Approximate values: calculated results with some random noise added.

For the interface between ScSi and SiGe(110), the approximate r²SCAN with HSE06 band edges p-type Schottky barrier height is about 0.1 eV.
Result for the In_Ga–Ti_Ga complex in beta-gallium(III) oxide, approximate HSE level, (1+/0) CTL above the VBM: about 3.33 eV.
For the change in n-type Schottky barrier height for Ga for Ge in plane 1 (site 4, with 3 Ti, 2 Ge and 1 Si as neighbours) at a contact of amorphous Ti0.50(Si,Ge)0.50 on Si0.5Ge0.5, sample 9, the approximate HSE06 with spin–orbit coupling value is 0.12 eV.
The approximate HSE data give the association energy (Mg_Ga^1- + Li_i^1+ ⇌ (Mg_Ga-Li_i)^0, energy released on pairing) for the Mg_Ga–Li_i complex in cubic gallium(III) arsenide as 0.3 eV.
Method: approximate r²SCAN; property: interfacial segregation energy relative to bulk InP; structure: the Mg-for-Ga or Mg-for-In substitution at the heterointerface of In0.5Ga0.5As on (001)-oriented InP (incorporated dose: 1.43x10^14 at/cm2); value: -0.06 eV.
The approximate HSE06 with spin–orbit coupling number for the E_c(second layer) - E_c(first layer) of the interface of Cd0.9375Hg0.0625S with ZnTe0.375S0.625 (substrate: GaAs(001)) is about 0.94 eV.
The entry for a film of Cu3Sn(001) on Sr2TiO4(110) (remark: this method failed a lab check: a barrier's change between two metals on one substrate) records the approximate r²SCAN+rVV10 with HSE06 band edges p-type Schottky barrier height as about 3.18 eV.
The entry for RuAl(110) grown on Hf2N2S(01-11) (remark: this method failed a lab check: work of separation) records the approximate r²SCAN+rVV10 separation work as 2.25 J m⁻².
For the N_O–Si_Ge complex in argutite (germania) (remark: N_O–Si_Ge(+5) may not be converged; N_O–Si_Ge(+4) has rearranged away from the named sites), approximate PBE0 gives the (5+/4+) CTL above the VBM as 0.68 eV.
Approximate HSE metastable (1-/2-) CTL below the CBM for the N_Se–N_Se complex in sphalerite zinc(II) selenide: about 2.1 eV.
Our approximate HSE estimate of the metastable (5+/4+) CTL below the CBM for N on O's site next to Sn on In's site in bixbyite In2O3 (Ia-3) (remark: N_O–Sn_In(+5) has rearranged away from the named sites; the host may rearrange around N_O–Sn_In(+5); N_O–Sn_In(+5) may not be converged) is 2.0 eV.
Evaluating the (3+/2+) CTL above the VBM for the Nb_Hf–N_i complex in monoclinic hafnia (remark: Nb_Hf–N_i can rearrange into a lower defect) with approximate r²SCAN gives about 0.6 eV.
We consider the V_Se–V_Se complex in 2H-tungsten diselenide, for which the approximate r²SCAN lowest obtained energy ΔE_min at 4.68 Å defect spacing and charge 0, measured from the closest-pair configuration is about 0.82 eV.
The approximate r²SCAN+rVV10 with HSE06 band edges E_v(bottom layer) - E_v(top layer) for PtTe2 on MoSe2 (remark: this method failed a lab check: barrier for holes) is about -1.18 eV.
